Estimates for ideal, clean interfaces

Zr (0001) in contact with B-terminated TiB₂ (0001) was studied in estimated r²SCAN+rVV10 (remark: this method has passed no lab check, and failed one on pairs that react), where its work of separation equals 7.43 J/m2.